A fitted model's guesses for known or invented materials.

With ML-r2SCAN+U, we obtain for LiNiVO4 (space group Imm2) an estimated energy band gap of 2.56 eV. With ML-DFT-HSE06, we obtain for Zn2Cd2I5Br5 (space group Cmm2) an estimated energy band gap of 2.47 eV. With ML-r2SCAN+rVV10, we obtain for amorphous Hf0.44Al0.37Ge0.19O1.815 (remark: a learned potential made the glass) a formation energy relative to the pure elements of -3.15 eV per atom. Calculations on amorphous Al0.38Si0.29Mg0.21La0.12O1.54 with ML-DFT-HSE06 (remark: a learned potential made the glass) yield an estimated Eg including tail states of 5.43 eV. With ML-DFT-r2SCAN, we obtain for BaRh2Sb4S14 (space group #4) a low-frequency dielectric constant of 19.2. Calculations on amorphous Ti0.77Si0.19Al0.04OxNy (N/(N+O) = 0.5) with ML-DFT-r2SCAN (remark: a learned potential made the glass) yield a DC dielectric constant of 26.9. Calculations on the (0001) surface of LiThSbO (space group P-62c) (from the bulk band edges) with ML-DFT-HSE06 yield a valence band maximum below the vacuum level of 2.93 eV. Calculations on Ga2O3(100) (β-gallia type) with a Sn(100) overlayer with ML-r2SCAN+rVV10 (remark: this method failed a lab check) yield a W_sep of 0.41 J m-2. Calculations on a cubic LaRh2(110)/orthorhombic Sb2Se3(100) stack with ML-r2SCAN+rVV10 with HSE06 band edges (remark: this method failed a lab check) yield a barrier height ΦBn of 0.56 eV. With ML-r2SCAN with HSE06's shift, we obtain for amorphous Ta0.58Hf0.25Si0.17O2.29 (remark: a learned potential made the glass; this method failed a lab check) an estimated Tauc bandgap Eg of 4.88 eV. With ML-r2SCAN on a learned potential's paths, we obtain for Cu migration by the vacancy mechanism in CuSiP2 (space group I-42d) (charge: 2, path: the easiest) a migration barrier Em of 0.88 eV. Calculations on amorphous Si0.63Ta0.23Sr0.14OxNy (N/(N+O) = 0.24) with ML-DFT-HSE06 (remark: a learned potential made the glass) yield an estimated Eg including tail states of 3.75 eV. With ML-DFT-HSE06, we obtain for In2(Ge3H2O6)3·6H2O (space group #155) an estimated energy band gap of 4.87 eV. Calculations on amorphous Ga9S58Sb16Se17 with an ML model of a learned potential yield a density ρ of 3.61 g/cc. With ML-r2SCAN+rVV10 with HSE06 band edges, we obtain for 1L-PdSe2 contacted by HfSiS (remark: this method failed a lab check) a barrier height ΦBn of 1.02 eV. With ML-DFT-r2SCAN, we obtain for a (101) slab of MoDyC2 (space group #62) a work function Φ of 2.57 eV.